Machine-learning estimates, not calculations

Formula, Method, Remark, Result
WC (11-20)/Ba2MgWO6 (111) stack, surrogate r2SCAN+rVV10, this method failed a lab check: work of separation, separation work 2.29 J m⁻²
Sn (110)/ZrN (100) stack, surrogate r2SCAN+rVV10, -, separation work 1.42 J m⁻²
VP (10-10)/Pb (111) stack, surrogate r2SCAN+rVV10, -, separation work 1.17 J m⁻²
P63mc ZnO(10-10) on R-3m NaRhO2(0001), surrogate r2SCAN+rVV10, -, separation work 1.28 J m⁻²
LuS (100)/Ni3S2 (10-11) stack, surrogate r2SCAN+rVV10, -, separation work 1.8 J m⁻²
MoC (10-10)/MoB2 (10-11) stack, surrogate r2SCAN+rVV10, -, separation work 5.81 J m⁻²
Ta2B (001)/Ag2F (10-10) stack, surrogate r2SCAN+rVV10, -, separation work 3.37 J m⁻²
ZrRu (110)/Rb3AuO (110) stack, surrogate r2SCAN+rVV10, this method failed a lab check: work of separation, separation work 1.83 J m⁻²
Fm-3m NiSi2(111) on R-3m SrCN2(11-20), surrogate r2SCAN+rVV10, this method failed a lab check: work of separation, separation work 1.05 J m⁻²
CoGa (110)/KPrTe2 (10-14) stack, surrogate r2SCAN+rVV10, this method failed a lab check: work of separation, separation work 0.9 J m⁻²
LuMg (110)/Ba2NF (10-14) stack, surrogate r2SCAN+rVV10, this method failed a lab check: work of separation, separation work 1.12 J m⁻²
Fm-3m NbN(100) on Cmcm SrSn(010), surrogate r2SCAN+rVV10, -, separation work 0.89 J m⁻²
RhTe (10-10)/Mg2Sn (110) stack, surrogate r2SCAN+rVV10, this method failed a lab check: work of separation, separation work 0.89 J m⁻²
Fd-3m YRh2(100) on Pnma ZrGe(010), surrogate r2SCAN+rVV10, -, separation work 3.08 J m⁻²
Rh(001) on TaSi2(10−11) (C40 structure), surrogate r2SCAN+rVV10, "this method has passed no lab check, and failed one on pairs that react", ideal work of separation (W_sep) 5.09 J m⁻²
Fm-3m Au(111) on I4/mcm Ta5Ge3(101), surrogate r2SCAN+rVV10, -, separation work 3.12 J m⁻²